Calculated results with some random noise added

| Crystal | Case | Method | Binding energy (positive if they attract) (Fermi level at mid-gap) [eV] |
|---|---|---|---|
| monoclinic ZrO2 | Nb on the Zr sublattice and a vacant O site on neighbouring sites | approximate HSE06 | -0.25 |